{"compound": "Fm-3m CaTe(100)/R-3m MgCN2(01-12)", "method": "ML-r²SCAN+rVV10", "remark": "this method failed a lab check", "work of separation [J/m²]": 0.42}
{"compound": "I-42m Cu2ZnGeS4(001)/P4mm BaTiO3(100)", "method": "ML-r²SCAN+rVV10", "remark": "this method failed a lab check", "work of separation [J/m²]": 0.98}
{"compound": "I4/mmm NbGa3(001)/Fm-3m Cu(111), fit 2", "method": "ML-r²SCAN+rVV10", "remark": "this method failed a lab check", "work of separation [J/m²]": 3.09}
{"compound": "C2/c Lu2SiO5(11-1) on Pcca BiGaO3(001)", "method": "ML-r²SCAN+rVV10", "remark": "this method failed a lab check", "work of separation [J/m²]": 1.46}
{"compound": "Pnma CaZrO3(010)/Fm-3m SrTe(100), fit 2", "method": "ML-r²SCAN+rVV10", "remark": "this method failed a lab check", "work of separation [J/m²]": 0.85}
{"compound": "P6_3/mmc Ti2AlN(0001)/Pm-3m YAg(111)", "method": "ML-r²SCAN+rVV10", "remark": "this method failed a lab check", "work of separation [J/m²]": 2.89}
{"compound": "I4/mmm Bi2O2Se(101)/I4/mcm RbN3(100)", "method": "ML-r²SCAN+rVV10", "remark": "this method failed a lab check", "work of separation [J/m²]": 0.36}
{"compound": "P6_3/mmc K3As(0001)/P4_2/mnm TiO2(100), fit 2", "method": "ML-r²SCAN+rVV10", "remark": "this method failed a lab check", "work of separation [J/m²]": 0.66}
{"compound": "R-3m YOF(0001) on P63/mmc BN(0001)", "method": "ML-r²SCAN+rVV10", "remark": "this method failed a lab check", "work of separation [J/m²]": 0.29}
{"compound": "Cmcm Pd3S(001)/C2/c SrGa4O7(100)", "method": "ML-r²SCAN+rVV10", "remark": "this method failed a lab check", "work of separation [J/m²]": 1.64}
{"compound": "Fd-3m LaRu2(110)/I-42m Cu2CdGeSe4(001)", "method": "ML-r²SCAN+rVV10", "remark": "this method failed a lab check", "work of separation [J/m²]": 2.42}
{"compound": "Fm-3m Rb2PtCl6(111)/Fm-3m Mg2Ge(111)", "method": "ML-r²SCAN+rVV10", "remark": "this method failed a lab check", "work of separation [J/m²]": 0.73}